- NbGdO₄ in P-3c1, trigonal, O vacancy (VO), growth conditions giving the lowest defect formation energy: ML-r²SCAN with HSE06 band edges (remark: further charges may be stable) defect formation energy at mid-gap -0.18 eV
- La₂SO₆ in P2₁2₁2₁, orthorhombic, O vacancy (VO), growth conditions giving the lowest defect formation energy: ML-r²SCAN with HSE06 band edges (remark: further charges may be stable) defect formation energy at mid-gap 1.25 eV
- Ni₃YbS₅ in P3m1, trigonal: ML-r²SCAN+rVV10 formation energy per atom -0.81 eV/atom
- amorphous Si–Sc–O (18.8 at.% Si, 17.4 at.% Sc and 63.8 at.% O): ML-HSE06 (remark: a learned potential made the glass) estimated Eg including tail states 5.57 eV